# Neural-network predictions for possibly hypothetical materials

PtAg (P4/nmm) was studied in ML-r2SCAN meta-GGA, where its F_vib including zero-point energy at 50 K equals 20.5 meV atom⁻¹.
Within ML-r2SCAN meta-GGA, Al2Cu9In (P4/mmm, tetragonal) is found to have a modulus of elasticity of 119 GPa.